# Neural-network predictions for possibly hypothetical materials (not first-principles results)

Crystal & Space group & System & Theory & Remark & Result \\
\hline
RuSi & Pm-3m & - & ML-r2SCAN+rVV10 & - & shear modulus 125 GPa \\
Pd6PtBi2 & C2/m & (20-3) surface & ML-RPBE & - & adsorption energy of OOH by RPBE 3.99 eV \\
LiCu$_{3}$Sn$_{2}$O$_{6}$ & C2/m & - & ML-DFT (r2SCAN) & - & electron effective mass 0.52 m_e \\
Mg$_{3}$BN$_{3}$ & P6$_{3}$/m & - & ML-DFT (r2SCAN) & - & predicted band gap 2.50 eV \\
LiAgGa$_{2}$S$_{4}$ & P2/m & - & ML-DFT (r2SCAN) & - & formation energy -0.76 eV/atom \\
CaGe$_{3}$ & C2/m & - & ML-DFT (r2SCAN) & - & resistivity at 300 K 56 μΩ cm \\
Sc2AlRh & P4/mmm & - & ML-DFT (r2SCAN) & - & plasma frequency 3.94 eV \\
WOBr$_{4}$ & I4 & N-for-O substitution ($\mathrm{N_{O}}$) & ML-r2SCAN+rVV10 with HSE06 band edges & further charges may be stable & transition level above valence band (0/-1) 0.74 eV \\
Cs$_{12}$BaY$_{13}$SbS$_{25}$ & P1 & - & ML-hybrid DFT (HSE06) & - & predicted band gap 1.90 eV \\
Be$_{2}$PoTe & Pmc2$_{1}$ & - & ML-r2SCAN+rVV10 & - & bulk modulus 55 GPa \\
BeAl$_{2}$SiN$_{4}$ & I-4 & - & ML-HSE06 with spin-orbit coupling where it matters, over all directions & - & electron effective mass 0.40 m_e \\
NiTeWO$_{6}$ & P-6 & - & ML-r2SCAN+U and HSE06 & - & static dielectric constant 17.6 \\